ML-r²SCAN+rVV10 predicts that VO5Sb(001) surface (space group #2) has an ionization energy of 8.74 eV.
ML-DFT-HSE06 gives PuSrBaS4(010) surface (space group #9) (from the bulk band edges) an ionization energy of 5.41 eV.
ML-r²SCAN with HSE06's shift predicts that a-W0.65Lu0.35O1.111N0.909 (remark: a learned potential made the glass; this method failed a lab check) has an estimated Tauc band gap of 3.15 eV.
ML-DFT-r2SCAN predicts that PtNiCoTa (space group #47) has a Drude plasma frequency of 2.87 eV.
ML-r²SCAN+U and HSE06 predicts that FeBi2LaO6 (space group #146) has a static dielectric constant of 39.1.
ML-DFT-r2SCAN gives V2Hf3La(0001) surface (space group #189) a surface energy per unit area of 1.34 J/m^2.
ML-DFT-HSE06 gives the (110) surface of LuScO3 (space group Pnma) (from the bulk band edges) an ionization energy of 6.30 eV.
ML-r²SCAN with HSE06 band edges gives a Ti3Rh5/Si (001) stack (remark: this method failed a lab check) an n-type SBH of 0.57 eV.
ML-DFT-HSE06 predicts that NpPtRa4O8(100) surface (space group #84) (from the bulk band edges) has an ionization energy of 3.34 eV.
ML-r²SCAN+U gives GaCr2Sc3Ca9O18 (space group #5) a G-modulus of 81 GPa.
ML-DFT-HSE06 gives Zr5Te6Se2 (space group #12) an estimated energy band gap of 0.00 eV.
ML-DFT-HSE06 gives CdCaSbF(021) surface (space group #3) (from the bulk band edges) an ionization energy of 4.11 eV.
ML-r²SCAN with HSE06 band edges gives Al on the Zn site (AlZn) in copper zinc germanium sulfide (Cu2ZnGeS4) (space group #31) (remark: further charges may be stable) a (+/0) charge transition level above the VBM of 1.70 eV.
ML-DFT-HSE06 gives Ra2CaNi2HgO6 (space group P21/c) an estimated energy band gap of 3.12 eV.
ML-DFT-r2SCAN predicts that MgCa3O4 (space group #217) has a formation enthalpy of -3.10 eV per atom.
ML-r²SCAN+rVV10 with HSE06 band edges gives Ag2SO4 (001)/Bi2Te2Se (0001) a band offset VBM(film) − VBM(substrate) of -0.93 eV.